{"formula": "LaPd15Sb4", "sg": "P3", "xc": "ML-DFT-r2SCAN", "G-modulus [GPa]": 33.1}
{"formula": "Sm3In5S12", "sg": "P21/m", "case": "(001) surface", "xc": "ML-DFT-r2SCAN", "remark": "4f levels left out", "ionization energy [eV]": 6.34}